Task: estimate the ML-DFT (r2SCAN) result for amorphous Co52Zr36Zn8Si4 oxynitride with 29% N (remark: a learned potential made the glass).
Answer: static dielectric constant 19.8

Q: What does ML-DD-RSH-CAM give for As at the N position in N$_{8}$ORaSi$_{6}$ (Imm2) (remark: further charges may be stable)?
A: The transition level above valence band (0/-1) is 5.27 eV.

Task: estimate the ML-r2SCAN+rVV10 result for melt-quenched amorphous aluminum niobium zirconium silicon oxide (Nb/(Al+Nb+Zr+Si) = 0.3, Zr/(Al+Nb+Zr+Si) = 0.19, Si/(Al+Nb+Zr+Si) = 0.08) (remark: a learned potential made the glass).
Answer: Young's modulus 113 GPa

Task: estimate the ML-DFT (r2SCAN) result for melt-quenched amorphous Fe-B-Si (24 at.% B and 21 at.% Si, balance Fe) (remark: a learned potential made the glass; the modulus is about 15% above a fully relaxed glass's).
Answer: Young's modulus 197 GPa

Q: What does ML-DFT (r2SCAN) give for O$_{2}$S$_{2}$SrYbZn$_{2}$ (P3m1)?
A: The plasma frequency is 0.79 eV.

Task: estimate the ML-r2SCAN+D3 result for amorphous Si24S76 (remark: a learned potential made the glass).
Answer: estimated gap without tail states 2.95 eV

Task: estimate the ML-DFT (r2SCAN) result for F$_{9}$InTl$_{2}$ (P321).
Answer: electronic permittivity 2.75

Q: What does ML-hybrid DFT (HSE06) give for the (011) facet of ferric phosphate (FePO$_{4}$) (Pnma) (from the bulk band edges)?
A: The ionization energy is 9.52 eV.